ML estimates for possibly hypothetical materials:

* amorphous Hf47N27Ba26 oxide: ML-r2SCAN+rVV10 (remark: a learned potential made the glass) formation energy per atom (E_form) -3.16 eV/atom
* amorphous indium zinc tin oxide (In0.51Zn0.41Sn0.08O1.335): ML-r2SCAN+rVV10 (remark: a learned potential made the glass) formation energy per atom (E_form) -1.69 eV/atom
* amorphous Sn75Si19W6 oxide: ML-r2SCAN+rVV10 (remark: a learned potential made the glass) formation energy per atom (E_form) -1.95 eV/atom
* amorphous HfSnYOx (Hf:Sn:Y = 82:11:7): ML-r2SCAN+rVV10 (remark: a learned potential made the glass) formation energy per atom (E_form) -3.51 eV/atom
* amorphous Ni–B (69 at.% Ni and 31 at.% B): ML-DFT (r2SCAN) (remark: a learned potential made the glass) formation energy per atom (E_form) -0.15 eV/atom
* amorphous hafnium zirconium aluminum oxynitride (Hf0.75Zr0.19Al0.06O1.532N0.292): ML-r2SCAN+rVV10 (remark: a learned potential made the glass) formation energy per atom (E_form) -3.35 eV/atom
* amorphous SnHfOx (Sn:Hf = 69:31): ML-r2SCAN+rVV10 (remark: a learned potential made the glass) formation energy per atom (E_form) -2.34 eV/atom
* amorphous Nb–H (67 at.% Nb and 33 at.% H, mass density 2.080 g cm⁻³): ML-r2SCAN+rVV10 (remark: a learned potential made the glass) formation energy per atom (E_form) -0.01 eV/atom
* amorphous Zn82In10Sn8 oxide: ML-r2SCAN+rVV10 (remark: a learned potential made the glass) formation energy per atom (E_form) -1.59 eV/atom
* amorphous titanium germanium oxide (Ge/(Ti+Ge) = 0.14): ML-r2SCAN+rVV10 (remark: a learned potential made the glass) formation energy per atom (E_form) -3.07 eV/atom
* amorphous tin hafnium oxide (Hf/(Sn+Hf) = 0.18): ML-r2SCAN+rVV10 (remark: a learned potential made the glass) formation energy per atom (E_form) -2.08 eV/atom
* amorphous In0.71Ba0.21Nb0.08Ox: ML-r2SCAN+rVV10 (remark: a learned potential made the glass) formation energy per atom (E_form) -2.14 eV/atom
* amorphous Ta0.65Lu0.23In0.12Ox: ML-r2SCAN+rVV10 (remark: a learned potential made the glass) formation energy per atom (E_form) -3.10 eV/atom
* amorphous Cr59Mg41 oxynitride with 9% N: ML-r2SCAN+rVV10 (remark: a learned potential made the glass) formation energy per atom (E_form) -2.38 eV/atom
* amorphous Si17Ta16Se53S14: ML-r2SCAN+rVV10 (remark: a learned potential made the glass) formation energy per atom (E_form) -0.62 eV/atom
* amorphous yttrium magnesium oxynitride (Y0.88Mg0.12O0.217N0.815): ML-r2SCAN+rVV10 (remark: a learned potential made the glass) formation energy per atom (E_form) -1.99 eV/atom
* amorphous Ga–Si–As–Te (7 at.% Ga, 30 at.% Si, 5 at.% As and 58 at.% Te): ML-r2SCAN+rVV10 (remark: a learned potential made the glass) formation energy per atom (E_form) -0.01 eV/atom
* amorphous Te–Se (54 at.% Te and 46 at.% Se): ML-r2SCAN+rVV10 (remark: a learned potential made the glass) formation energy per atom (E_form) 0.10 eV/atom
* amorphous Mo31Sn29Ge27In13 oxide: ML-r2SCAN+rVV10 (remark: a learned potential made the glass) formation energy per atom (E_form) -1.92 eV/atom
* amorphous As–Sb–Se–S (30 at.% As, 22 at.% Sb, 17 at.% Se and 31 at.% S): ML-r2SCAN+rVV10 (remark: a learned potential made the glass) formation energy per atom (E_form) -0.08 eV/atom
* amorphous Si34Sn28In23Zn15 oxide: ML-r2SCAN+rVV10 (remark: a learned potential made the glass) formation energy per atom (E_form) -2.15 eV/atom
* amorphous YAlOx (Y:Al = 58:42): ML-r2SCAN+rVV10 (remark: a learned potential made the glass) formation energy per atom (E_form) -3.60 eV/atom
* amorphous silicon-carbon (83 at.% Si and 17 at.% C, mass density 2.201 g cm⁻³): ML-r2SCAN+rVV10 (remark: a learned potential made the glass) formation energy per atom (E_form) 0.33 eV/atom
* amorphous B0.73Si0.27Ox: ML-r2SCAN+rVV10 (remark: a learned potential made the glass) formation energy per atom (E_form) -2.65 eV/atom
* amorphous SiH (atomic ratio Si:H = 74:26, mass density 1.958 g cm⁻³): ML-r2SCAN+rVV10 (remark: a learned potential made the glass) formation energy per atom (E_form) 0.23 eV/atom
* amorphous SnMgGeOx (Sn:Mg:Ge = 79:12:9): ML-r2SCAN+rVV10 (remark: a learned potential made the glass) formation energy per atom (E_form) -1.84 eV/atom
* amorphous In58Se22Zn14Al6 oxide: ML-r2SCAN+rVV10 (remark: a learned potential made the glass) formation energy per atom (E_form) -1.78 eV/atom
* amorphous Al–Se (18 at.% Al and 82 at.% Se): ML-r2SCAN+rVV10 (remark: a learned potential made the glass) formation energy per atom (E_form) -0.27 eV/atom
* amorphous Ni–Pt–Cu–B (47 at.% Ni, 32 at.% Pt, 8 at.% Cu and 13 at.% B): ML-DFT (r2SCAN) (remark: a learned potential made the glass) formation energy per atom (E_form) -0.05 eV/atom
* amorphous Si74O26 oxynitride with 64% N: ML-r2SCAN+rVV10 (remark: a learned potential made the glass) formation energy per atom (E_form) -1.81 eV/atom
* amorphous Co52Fe17B14P17: ML-DFT (r2SCAN) (remark: a learned potential made the glass) formation energy per atom (E_form) -0.12 eV/atom
* amorphous Si–N–O–H (75 at.% Si, 16 at.% N, 3 at.% O and 6 at.% H, mass density 1.570 g cm⁻³): ML-r2SCAN+rVV10 (remark: a learned potential made the glass) formation energy per atom (E_form) 0.01 eV/atom